Within ML-r2SCAN meta-GGA, LaIrPtGa2 (space group P4/nmm, #129) is found to have a spectral width of the hyperbolic regime of 0.000 eV.

KSb4N7 (space group Pnma) was studied in ML-r2SCAN meta-GGA, where its electron polaron binding energy equals 57 meV.

Within ML-r²SCAN+U, U3O7F (space group Amm2, #38) is found to have an energy change from FM to the most stable non-FM ordering of -6 meV per magnetic atom.

Within ML-r2SCAN meta-GGA, CaCuGaAl (space group P4mm) is found to have a λ_dip (reflectance) of 524 nm.